Formula & Symmetry & Method & Molecular-field ordering temperature [K] \\
\hline
Ca$_{2}$Mn(PO$_{4}$)F & P2$_{1}$/c & ML-r2SCAN+U & 31 \\